Estimates, from a fitted model

Columns: ML-estimated formation enthalpy [eV/atom]; ML-estimated volume per atom [Å³]; ML-estimated bulk modulus B [GPa]; ML-estimated thermal conductivity k [W/(m K)]
IrTe4 is -0.24 26.6 65 2.48
AuI3 is -0.06 37.5 13.0 0.71
Ca4MnHN3 is -1.0 15.50 82 3.39
tribarium dinitride (Ba3N2) is -0.67 27.6 36.7 1.12
Ir5Au is 0.12 14.55 310 81
ZnGa2Pt2O8 is -1.4 10.97 188 4.98
K2N2Br4 is -0.9 29.8 11.9 0.86
CeB2 is -0.70 12.76 143 31.8
Hf14Pt51 is -1.0 15.72 252 21.9
Co2NiMo is -0.06 11.79 237 31.0
NiCuH8Cl4O4 (space group P-1, triclinic) is -1.0 12.09 24.4 2.17
Li2Ag is -0.12 16.79 30.7 86
Ru2GeRh3 is -0.21 13.72 258 20.0
Ba3Er2I6O21 is -1.5 16.68 45.2 0.96
Cs5Cd2I4Br5 is -1.6 43.3 11.0 0.421
osmium(IV) bromide (OsBr4) is -0.31 29.1 13.0 1.41